Machine-learning estimates, not calculations

| formula | method | remark | work of separation [J/m²] |
|---|---|---|---|
| hexagonal YB2(11-20)/face-centered cubic Au(100) interface | surrogate r2SCAN+rVV10 | - | 2.86 |
| Pm-3m TaIr3(100) on Fddd Sc2Se3(001) | surrogate r2SCAN+rVV10 | this method failed a lab check: work of separation | 2 |
| hexagonal Ru2B3(10-10)/inverse perovskite Ti3InN(110) interface | surrogate r2SCAN+rVV10 | - | 5.52 |
| tetragonal TaMoN(001)/orthorhombic BaAg2(112) interface | surrogate r2SCAN+rVV10 | - | 1.2 |
| Pd(001)/HfGeO4(001) | surrogate r2SCAN+rVV10 | this method failed a lab check: a work of adhesion's change between two substrates | 0.99 |
| rhombohedral CaMgC2O6(10-11)/trigonal GeO2(10-10) interface | surrogate r2SCAN+rVV10 | - | 1.52 |
| P6/mmm SrAg5(10-10) on P63/mmc C(0001) | surrogate r2SCAN+rVV10 | - | 0.63 |
| orthorhombic Ir2Si(001)/tetragonal CuAlSe2(110) interface | surrogate r2SCAN+rVV10 | this method failed a lab check: work of separation | 1.98 |
| SiC(110) (F-43m)/tetragonal HgCdTe2(112) [zincblende (110)] interface | surrogate r2SCAN+rVV10 | - | 1.12 |
| Cmcm Hf3AlN(001) on I41/amd SrCu2O2(100) | surrogate r2SCAN+rVV10 | this method failed a lab check: work of separation | 2.31 |
| P6/mmm NbAu2(11-20) on P4/mmm MnPt(001) | surrogate r2SCAN+rVV10 | - | 3.82 |
| cubic LuMg(100)/tetragonal ZnGeP2(100) interface | surrogate r2SCAN+rVV10 | this method failed a lab check: work of separation | 3.49 |